Machine-learning estimates, not calculations

Compound	Symmetry	System	Method	Remark	Result
4H-silicon carbide	-	diffusion of Si-site I via Si vacancies, charge state -2	ML-HSE06 hybrid DFT	-	migration barrier 4.06 eV
zinc-blende CdTe	F-43m	La on Cd's site next to interstitial H	estimated HSE06 hybrid DFT	-	binding energy (positive if they attract) (La_Cd(+1) + H_i(-1) → La_Cd–H_i(0)) 0.64 eV
periclase (magnesium oxide)	-	F-Zr pair (F(O)–Zr(Mg))	ML-predicted HSE06 hybrid DFT	-	binding energy (positive if they attract) (F_O(+1) + Zr_Mg(+2) → F_O–Zr_Mg(+3)) -1.12 eV
α-alumina	R-3c	Ba-C pair (Ba(Al)–C(Al))	estimated HSE06 hybrid DFT	shallow levels aren't counted	transition level above valence band (-4/-6) 7.31 eV
alpha-gallium nitride	-	vacancy-Co pair (v(Ga)–Co(i))	estimated HSE06 hybrid DFT	-	binding energy (positive if they attract) (Fermi level at mid-gap) 4.01 eV
cubic indium phosphide	F-43m	Ag-Be pair (Ag(In)–Be(In))	surrogate HSE06 hybrid DFT	-	binding energy (positive if they attract) (Ag_In(-1) + Be_In(-1) → Ag_In–Be_In(-2)) -0.1 eV
zinc blende SiGe	-	Mg-N pair (Mg(Ge)–N(Ge)), long-range-ordered alloy	estimated HSE06 hybrid DFT	shallow levels aren't counted	transition level below conduction band (+1/-1) 1.03 eV
alpha-quartz silica	-	Ga-Sc pair (Ga(Si)–Sc(Si))	surrogate HSE06 hybrid DFT	shallow levels aren't counted	transition level above valence band (0/-1) 1.52 eV
A-lanthanum oxide	-	Ge-P pair (Ge(La)–P(O))	ML-HSE06 hybrid DFT	-	binding energy (positive if they attract) (Ge_La(+1) + P_O(-1) → Ge_La–P_O(0)) 1.92 eV
silicon-I	-	Cl-Co pair (Cl(i)–Co(i))	ML-predicted HSE06 hybrid DFT	shallow levels aren't counted	transition level above valence band (+1/0) 0.67 eV
cubic yttrium oxide	Ia-3	Sr-W pair (Sr(Y)–W(Y))	estimated HSE06 hybrid DFT	-	binding energy (positive if they attract) (Sr_Y(-1) + W_Y(-2) → Sr_Y–W_Y(-3)) -0.35 eV
zincite (zinc oxide)	-	Sb-Se pair (Sb(Zn)–Se(O))	surrogate HSE06 hybrid DFT	-	binding energy (positive if they attract) (Sb_Zn(+1) + Se_O(0) → Sb_Zn–Se_O(+1)) 0.17 eV
diamond-cubic germanium	Fd-3m	Bi-Cu pair (Bi(Ge)–Cu(i))	ML-HSE06 hybrid DFT	-	binding energy (positive if they attract) (Bi_Ge(+1) + Cu_i(+1) → Bi_Ge–Cu_i(+2)) -0.32 eV
diamond-cubic carbon	-	diffusion of C-site W via C vacancies, charge state 0	ML-predicted HSE06 hybrid DFT	-	migration barrier 8.52 eV
InGaZnO4	P2/m	Be on In's site next to Cd on Ga's site, an ordered alloy	estimated HSE06 hybrid DFT	-	binding energy (positive if they attract) (Fermi level at the conduction band's bottom) -0.1 eV
monoclinic hafnium oxide	P2_1/c	Zr-H pair (Zr(Hf)–H(i))	ML-estimated HSE06 hybrid DFT	-	binding energy (positive if they attract) (between neutral defects) 0.21 eV
β-Ga2O3	C2/m	Si on Ga's site next to Si on Ga's site	estimated HSE06 hybrid DFT	-	binding energy (positive if they attract) (Si_Ga(+1) + Si_Ga(+1) → Si_Ga–Si_Ga(+2)) -0.3 eV
orthorhombic disilicon dinitride oxide	-	Nb interstitial migration, charge state +2	ML-r2SCAN meta-GGA	-	migration barrier 0.92 eV
zinc blende gallium arsenide	F-43m	N-K pair (N(As)–K(i))	estimated HSE06 hybrid DFT	shallow levels aren't counted	transition level above valence band (+1/-1) 1.25 eV
garnet YAG	-	diffusion of O-site Ga via O vacancies, charge state -1	surrogate r2SCAN meta-GGA	-	migration barrier 3.16 eV
2H-WSe2	P63/mmc	Cd on W's site next to La on W's site	ML-predicted HSE06 hybrid DFT	-	binding energy (positive if they attract) (Cd_W(0) + La_W(+1) → Cd_W–La_W(+1)) 1.24 eV
monoclinic zirconia	-	Ge-Cu pair (Ge(Zr)–Cu(i))	ML-HSE06 hybrid DFT	-	binding energy (positive if they attract) (Ge_Zr(0) + Cu_i(+1) → Ge_Zr–Cu_i(+1)) 0.57 eV
wurtzite AlN	P63mc	C on N's site next to Sr on Al's site	ML-estimated HSE06 hybrid DFT	-	binding energy (positive if they attract) (Fermi level at the conduction band's bottom) -0.88 eV
bixbyite indium oxide	-	C-C pair (C(In)–C(O))	ML-HSE06 hybrid DFT	-	binding energy (positive if they attract) (between neutral defects) 3.28 eV
wurtzite beryllium oxide	-	diffusion of Be-site Y via Be vacancies, charge state -1	ML-estimated r2SCAN meta-GGA	-	migration barrier 2.48 eV
cassiterite (tin dioxide)	-	Cl-Mg pair (Cl(O)–Mg(Sn))	ML-predicted HSE06 hybrid DFT	shallow levels aren't counted	transition level above valence band (0/-1) 1.14 eV
zinc blende aluminum arsenide	-	W interstitial migration, charge state +3	ML-estimated HSE06 hybrid DFT	-	migration barrier 1.74 eV
HZO	Pc	Cu-Li pair (Cu(Zr)–Li(i)), long-range-ordered alloy	surrogate HSE06 hybrid DFT	shallow levels aren't counted	transition level above valence band (+1/0) 0.68 eV
fluorite-type calcium fluoride	-	Pt interstitial migration, charge state +1	ML-HSE06 hybrid DFT	-	migration barrier 1.76 eV
bixbyite scandium oxide	-	diffusion of O-site S via O vacancies, charge state 0	ML-predicted r2SCAN meta-GGA	-	migration barrier 2.9 eV
zinc blende gallium phosphide	-	C interstitial migration, charge state -2	estimated r2SCAN meta-GGA	-	migration barrier 1.11 eV
ZnS	F-43m	Al migration by the interstitial mechanism, zinc-blende, charge +1	surrogate r2SCAN meta-GGA	-	migration barrier 1.08 eV